BaBAsS4 (No. 62), (010) surface | ML-r2SCAN+rVV10 | surface formation energy: 0.36 J/m^2
CsTaN2 (cesium tantalum nitride) (No. 227), (100) surface | ML-r²SCAN | surface formation energy: 1.38 J/m^2
RbVBr6 (rubidium vanadium bromide) (No. 15), (111) surface | ML-r2SCAN+rVV10 | surface formation energy: 0.20 J/m^2
ThPdSb3 (Pbcm), (130) surface | ML-r²SCAN | surface formation energy: 0.79 J/m^2